Ag$_2$Cs$_2$In$_{10}$PuS$_{19}$ [C2/m] by ML-r2SCAN+rVV10 → ΔE$_f$ -0.92 eV per atom
Ga$_3$InLa$_2$Pd$_4$ [P-4m2] by ML-r²SCAN → ΔE$_f$ -0.84 eV per atom